Machine-learning estimates, not calculations

Q: What does ML-estimated r²SCAN+rVV10 give for tetragonal Nb5Se4(110) on top of tetragonal Pr2O2Te(101) (remark: this method failed a lab check: work of separation)?
A: The interfacial work of separation is 0.76 J/m².

Q: What does ML-estimated r²SCAN+rVV10 give for cubic Laves phase PrPt2(111) on top of cubic Li2Te(111) (remark: this method failed a lab check: work of separation)?
A: The interfacial work of separation is 1.08 J/m².

Q: What does ML-estimated r²SCAN+rVV10 give for trigonal Hf2N2S(0001) on top of tetragonal GeO2(100)?
A: The interfacial work of separation is 0.46 J/m².

Q: What does ML-estimated r²SCAN+rVV10 give for cubic Nb3Pt(100) on top of hexagonal TiSe(10-10)?
A: The interfacial work of separation is 2.8 J/m².